Estimates, from a fitted model

# ML-estimated formation enthalpy [eV per atom]; ML-estimated volume per atom [Å³]; ML-estimated Debye temperature [kelvins]; ML-estimated room-temperature thermal conductivity [W/(m K)]; ML-estimated bulk modulus [GPa]
SmRu₃ intermetallic | -0.07 17.0 223 11 168
Ta5Al3 | -0.27 16.9 323 15 182
Eu₅Sn₃ intermetallic | -0.82 33 186 1.4 34.9
Rb3PbI5 | -1.30 46 103 0.37 10.0
barium cobalt oxide (BaCo₂O₄) | -1.87 13.6 342 3.9 98
P1.65Bi2.35 | -0.01 28 162 7.5 39.4
Al7Pt3 | -0.82 15.9 387 44 154
Sc₀.₉₂In₀.₀₈N₀.₈₇O₀.₁ | -2.10 11.9 694 6.7 184